* amorphous In92S4Sn4 oxide: ML-r²SCAN+rVV10 (remark: a learned potential made the glass) material density 6.73 g cm⁻³
* cubic Co5 Ge6 W3 in No. 198, (110) surface plane: ML-r2SCAN workfunction 4.82 eV
* cubic Al1 Au1 Mg1 Pd1 in No. 216: ML-r2SCAN predicted VBM–CBM gap 0.00 eV
* film of Tb0.9Al0.1O1.5 on Ge: ML-r²SCAN with hybrid band edges (remark: a learned potential made the glass; this method failed a lab check; 4f levels left out) electron tunneling barrier 2.53 eV
* rhombohedral Al2 B8 Cl3 Na1 O18 Ra4 in No. 146, (11-20) surface plane: ML-r2SCAN surface energy γ 0.85 J/m2
* Zn0.1875Cd0.8125Se/InAs0.6875P0.3125 on AlP0.3125Sb0.6875(001): ML-HSE06 + spin-orbit coupling (remark: this method failed a lab check) hole barrier from Zn0.1875Cd0.8125Se into InAs0.6875P0.3125 -0.71 eV
* crystalline Zr3MoN4/Al2O3 gate stack, interfacial oxygen 7 nm⁻²: ML-r2SCAN (remark: a learned potential made the glass) rigid work of separation 4.05 J/m2
* orthorhombic Al3 La2 O10 Sc3 in No. 63: ML-r2SCAN bulk elastic modulus 158 GPa
* orthorhombic Cl4 La3 O4 U1 in No. 25: ML-r2SCAN effective mass of electrons 1.51 mₑ
* monoclinic Cd3 S1 Te2 in No. 9, at 300 kelvin: ML-r2SCAN lattice thermal conductivity without isotope scattering 3.6 W/mK
* amorphous Hf54Si29Zr12Ti5 oxide: ML-r²SCAN+rVV10 (remark: a learned potential made the glass) tensile modulus 114 GPa
* Pnma IrGe(001) on Pnma Sb2Se3(100): ML-r²SCAN+rVV10 with HSE06 band edges (remark: this method failed a lab check) n-type SBH 0.54 eV